Machine-learning estimates, not calculations

{"formula": "C2/m Ni3Sn4(001) on Pm-3m Pd3Sn(100)", "xc": "surrogate r2SCAN+rVV10", "interfacial work of separation [J/m^2]": 3.6}
{"formula": "I41/amd GdVO4(100) on P63/mmc GaSe(0001)", "xc": "surrogate r2SCAN+rVV10", "interfacial work of separation [J/m^2]": 0.33}
{"formula": "Ag(110) deposited on orthorhombic SrZrO3(001)", "xc": "surrogate r2SCAN+rVV10", "remark": "this method failed a lab check: work of separation", "interfacial work of separation [J/m^2]": 0.97}
{"formula": "BaO(100) deposited on Sr4P2O(001)", "xc": "surrogate r2SCAN+rVV10", "interfacial work of separation [J/m^2]": 0.66}
{"formula": "Cu(001)/Ca-terminated CaTiO3(010) interface", "xc": "surrogate r2SCAN+rVV10", "remark": "this method failed a lab check: a work of adhesion's change between two substrates", "interfacial work of separation [J/m^2]": 0.95}
{"formula": "Ba2ZrO4(001) deposited on AgCd2GaS4(100)", "xc": "surrogate r2SCAN+rVV10", "interfacial work of separation [J/m^2]": 0.76}
{"formula": "P4/mbm Hf3Ge2(100) on I4/mmm Y2BiO2(101)", "xc": "surrogate r2SCAN+rVV10", "interfacial work of separation [J/m^2]": 2.66}
{"formula": "CuAu(101) on NiSi(111) (MnP structure)", "xc": "surrogate r2SCAN+rVV10", "remark": "this method has passed no lab check, and failed one on pairs that react", "interfacial work of separation [J/m^2]": 2.66}
{"formula": "YScO3(001) deposited on OsP2(010)", "xc": "surrogate r2SCAN+rVV10", "interfacial work of separation [J/m^2]": 1.52}
{"formula": "NiGe(011) deposited on hexagonal Co(10-10)", "xc": "surrogate r2SCAN+rVV10", "interfacial work of separation [J/m^2]": 2.89}
{"formula": "Y5Ge3(10-10) deposited on V2AlC(10-10)", "xc": "surrogate r2SCAN+rVV10", "interfacial work of separation [J/m^2]": 2.03}
{"formula": "Cu2ZnSnS4(100) deposited on Y2MoO6(100)", "xc": "surrogate r2SCAN+rVV10", "interfacial work of separation [J/m^2]": 1.45}
{"formula": "InTe(110) deposited on cubic GeTe(110)", "xc": "surrogate r2SCAN+rVV10", "remark": "this method failed a lab check: work of separation", "interfacial work of separation [J/m^2]": 0.82}
{"formula": "TiW(100) [bcc (100)] deposited on ZrB2(10-11)", "xc": "surrogate r2SCAN+rVV10", "interfacial work of separation [J/m^2]": 3.87}
{"formula": "Fd-3m SrPd2(100) on I-42d ZnGeP2(110)", "xc": "surrogate r2SCAN+rVV10", "remark": "this method failed a lab check: work of separation", "interfacial work of separation [J/m^2]": 2}
{"formula": "Fm-3m Cu(111) on I4/mmm Pa(101)", "xc": "surrogate r2SCAN+rVV10", "interfacial work of separation [J/m^2]": 3.43}
{"formula": "AuZn(110) deposited on Be(0001)", "xc": "surrogate r2SCAN+rVV10", "interfacial work of separation [J/m^2]": 2.33}
{"formula": "Mo2N(001) deposited on NbRu(101)", "xc": "surrogate r2SCAN+rVV10", "interfacial work of separation [J/m^2]": 4.47}
{"formula": "Zr(0001)/ZrO2-terminated BaZrO3(001) interface", "xc": "surrogate r2SCAN+rVV10", "remark": "this method failed a lab check: a work of adhesion's change between two substrates", "interfacial work of separation [J/m^2]": 1.9}
{"formula": "YZn(100) deposited on CaMg2N2(10-11)", "xc": "surrogate r2SCAN+rVV10", "remark": "this method failed a lab check: work of separation", "interfacial work of separation [J/m^2]": 1.64}
{"formula": "Immm LiC(101) on P-31m Li2ZrF6(10-11)", "xc": "surrogate r2SCAN+rVV10", "interfacial work of separation [J/m^2]": 0.29}
{"formula": "MgPd(110) deposited on LaPt2(100)", "xc": "surrogate r2SCAN+rVV10", "interfacial work of separation [J/m^2]": 2.41}
{"formula": "TiAl(101) deposited on PtTe2(0001)", "xc": "surrogate r2SCAN+rVV10", "interfacial work of separation [J/m^2]": 1.41}
{"formula": "Ba4Sb2O(001) deposited on Si(110)", "xc": "surrogate r2SCAN+rVV10", "interfacial work of separation [J/m^2]": 0.97}
{"formula": "Bi2O2Se(101) deposited on ScAl3C3(0001)", "xc": "surrogate r2SCAN+rVV10", "interfacial work of separation [J/m^2]": 2.02}
{"formula": "Co2AlSi2(0001) deposited on AlAs(111)A", "xc": "surrogate r2SCAN+rVV10", "remark": "this method failed a lab check: work of separation", "interfacial work of separation [J/m^2]": 1.69}
{"formula": "P63/m LaBr3(10-10) on P-3m1 ZrSe2(0001)", "xc": "surrogate r2SCAN+rVV10", "interfacial work of separation [J/m^2]": 0.18}
{"formula": "AcH2(111) deposited on Ta2N(0001)", "xc": "surrogate r2SCAN+rVV10", "interfacial work of separation [J/m^2]": 2.5}
{"formula": "YH2(111) deposited on Nb3Sn(111)", "xc": "surrogate r2SCAN+rVV10", "interfacial work of separation [J/m^2]": 2.2}
{"formula": "SrTl(110) deposited on Au(110)", "xc": "surrogate r2SCAN+rVV10", "interfacial work of separation [J/m^2]": 2.46}
{"formula": "hexagonal GaN(0001)A deposited on MgI2(0001)", "xc": "surrogate r2SCAN+rVV10", "interfacial work of separation [J/m^2]": 0.17}
{"formula": "Pt(111) deposited on Ta3S2(010)", "xc": "surrogate r2SCAN+rVV10", "interfacial work of separation [J/m^2]": 1.46}